These calculated values have been blurred a little, so none is exact

Q: What does approximate HSE06 give for a substitutional Ca impurity at the Hf site complexed with a substitutional N impurity at the O site in monoclinic HfO2 [P2_1/c, monoclinic]?
A: The binding energy Eb for (Ca_Hf-N_O)[−3] formed from Ca_Hf[−2] + N_O[−1] (positive means attraction) is -0.65 eV.

Task: estimate the approximate HSE06 result for Sc on Si's site next to Ti on Si's site in 4H-SiC [P63mc].
Answer: binding energy Eb for EF at the VBM (positive means attraction) 0.12 eV

Task: estimate the approximate HSE06 result for Cl on O's site next to a vacancy of Al in α-Al2O3 [R-3c] (remark: Cl_O–v_Al(+3) can rearrange into a lower defect; Cl_O–v_Al can rearrange into a lower defect; v_Al(+2) can rearrange into a lower defect; the host may rearrange around v_Al(+2); v_Al can rearrange into a lower defect).
Answer: binding energy Eb for (Cl_O-V_Al)[+3] formed from Cl_O[+1] + V_Al[+2] (positive means attraction) 2.71 eV